Estimates only: a machine-learned model predicted what each named method would give, and no value below is a calculation or measurement. Some random noise has been added.

Within the ML-predicted r2SCAN approximation, the relaxed work of adhesion for an interface holding fluorine at an areal density of 4.4 nm^-2 between Pd (001) and fluorite-structured PbF₂ (111) (remark: not checked against measurements) takes the value about 0.6 J/m^2.
Entry for an interface holding nitrogen at 13.3 atoms per nm² between La (001) and β-YF3-structured YF₃ (010) (remark: this method failed a lab check: a work of adhesion's change between two substrates): ML-predicted r²SCAN+rVV10 work of separation after relaxation = 1.4 J/m^2.
For TiN (001) bonded to sinoite-structured Si₂N₂O (110) with 7.1e14 sulfur atoms per square centimetre in between (remark: this method failed its lab check), ML-predicted r²SCAN+rVV10 gives the interfacial work of separation as 0.7 J/m^2.
Going by ML-predicted r2SCAN, the relaxed adhesion energy (work per area to split the interface, minimized over which surface keeps the impurity) for Mo-terminated A15-structured Mo₃Si (001) covered first with oxygen at an areal density of 13.3 nm^-2 and then with Ag (111) (remark: not checked against measurements) should be 0.4 J/m^2.
In the case of the Hf (0001)/anti-CdI2-structured Ta₂C (011̄1) stack with 9.6 carbon atoms per square nanometre between the layers (remark: not checked against measurements), the work of separation after relaxation from ML-predicted r2SCAN is 3.31 J/m^2.
If you need the relaxed interfacial work of separation for an overlayer of Ag (111) on Mn5Si3-structured Ti₅Si₃ (101̄0) with 2.6 atoms of sulfur per square nanometre at the buried interface (remark: not checked against measurements), ML-predicted r2SCAN gives 1.2 J/m^2.
Modelling a layer of In (101) on a substrate of Ta-terminated TaN (0001) (tungsten carbide type) with a sheet density of 1.2e15 fluorine atoms per cm² sandwiched between them (remark: not checked against measurements) with ML-predicted r2SCAN, one finds that the relaxed separation work is 0.0 J/m^2.
Within ML-predicted r2SCAN, the relaxed separation work (lower of the values for leaving the impurity on the film or on the substrate) for a layer of Bi (0001) on a substrate of anti-rutile-structured Ti₂N (111) with phosphorus at 0.88 monolayer coverage sandwiched between them (remark: not checked against measurements) comes to 0.0 J/m^2.
With the ML-predicted r2SCAN functional, the relaxed adhesion energy (work per area to split the interface, minimized over which surface keeps the impurity) for a film of Hf (0001) on rock salt-structured LiCl (001) with 7.0 atoms/nm² of phosphorus at the interface (remark: not checked against measurements) works out to 0.3 J/m^2.
For the interfacial work of separation of the Rh (111)/rock salt-structured LiF (110) interface with 9.0 atoms of fluorine per square nanometre (remark: not checked against measurements), ML-predicted r2SCAN yields 1.10 J/m^2.
This section concerns the Bi (0001)/C49-structured HfSi₂ (111) junction incorporating fluorine at 2.29 monolayer coverage (remark: not checked against measurements), whose relaxed work of separation in ML-predicted r2SCAN is 0.3 J/m^2.
Note on CuPd (110) on rock salt-structured VN (001) with carbon at 0.17 monolayer coverage trapped beneath the film (remark: this method has passed no lab check, and failed one on pairs that react): relaxed interfacial work of separation with ML-predicted r²SCAN+rVV10 is about 1.98 J/m^2.
